Estimated by a model fitted to DFT

Crystal, Symmetry, Case, Theory, Remark, Transition level above valence band (-1/-2) [eV]
monoclinic HfO2, P21/c, Sr on Hf's site next to interstitial Ni, ML-HSE06, shallow levels aren't counted, 3.76